These notes report only estimates from a machine-learned model of what the named methods would give, not calculations or measurements. Some random noise has been added.

At the surrogate r²SCAN level, the segregation energy per atom (most stable interface position minus a position inside the semiconductor) for the Mg/SiGe(001) heterointerface hosting the Fe_i defect (remark: an idealized interface) is -1.8 eV.
We consider the Zn_Si substitutional defect at the LaGa$_{2}$/Si(110) interface (remark: an idealized interface), for which the surrogate r²SCAN interfacial segregation energy (energy at the preferred interface site, taking the semiconductor interior as zero) is -2.3 eV.
In surrogate r²SCAN, the dopant segregation energy (positive if the dopant prefers the semiconductor interior to every interface site) associated with interstitial lithium at the ErBi/Si(110) interface (remark: an idealized interface) is -1.1 eV.
The surrogate r²SCAN functional places the segregation energy (minimum dopant energy over interface sites minus its energy within the semiconductor) for an interstitial cobalt atom sitting between the Pb film and the Si(001) surface (remark: an idealized interface) at about -0.9 eV.
[surrogate r²SCAN] The interfacial segregation energy for Nb on Si(001) with an interstitial silver atom at the interface (remark: an idealized interface) is about -2.1 eV.
Evaluating the dopant segregation energy for an extra gold atom between lattice sites sitting between the Ag film and the Ge(001) surface (remark: an idealized interface) with surrogate r²SCAN gives -1.80 eV.
We consider the NiSb/Si(001) heterointerface hosting an extra ruthenium atom between lattice sites (remark: an idealized interface), for which the surrogate r²SCAN dopant segregation energy (best interface site relative to the semiconductor interior, negative if the interface is preferred) is -3.0 eV.
For substitutional antimony on the Si site at the plane of contact between LuSi (CrB type) and SiGe(001) (remark: an idealized interface), the interface segregation energy (lowest-energy interface site minus semiconductor bulk site) at the surrogate r²SCAN level of theory is -0.25 eV.
The surrogate r²SCAN functional places the segregation energy (negative when the best interface site is more stable than a site inside the semiconductor) for the Hf$_{5}$Ge$_{3}$/Ge(111) interface with one tin atom in place of a host Ge atom (remark: an idealized interface) at -0.1 eV.
The surrogate r²SCAN number for the segregation energy (dopant energy at the best interface site minus that inside the semiconductor) of K on Si(111) with the titanium interstitial at the interface (remark: an idealized interface) is -1.0 eV.
This section concerns the Pd/Si(110) heterointerface hosting the nitrogen interstitial (remark: an idealized interface), whose interface segregation energy (lowest-energy interface site minus semiconductor bulk site) in surrogate r²SCAN is about -1.6 eV.
The interface segregation energy (referenced to the dopant inside the semiconductor, negative if the best interface site attracts it) obtained with surrogate r²SCAN for substitutional beryllium at the boundary between Ge(111) and a film of NbNi$_{3}$ (remark: an idealized interface) is -1.20 eV.
In surrogate r²SCAN, the dopant segregation energy (best interface site relative to the semiconductor interior, negative if the interface is preferred) associated with the TiGe$_{2}$/Si(111) heterointerface hosting substitutional phosphorus (remark: an idealized interface) is -0.7 eV.
Our surrogate r²SCAN estimate of the interfacial dopant segregation energy for phosphorus on a host lattice site at the boundary between Ge(001) and a film of ZrGe (FeB type) (remark: an idealized interface) is about -1.38 eV.
For one boron atom in an interstitial position at the plane of contact between amorphous TaYO$_{4}$ and Si(001) (remark: an idealized interface; a learned potential made the glass), the surrogate r²SCAN segregation energy (dopant energy at the best interface site minus that inside the semiconductor) is about -2.6 eV.
For a single tungsten interstitial at the buried interface of Ti$_{2}$Pd$_{3}$ (relaxed from COD 1522188)-covered Si(001) (remark: an idealized interface), the best-site segregation energy (interface minus semiconductor interior) expected from surrogate r²SCAN is -1.95 eV.
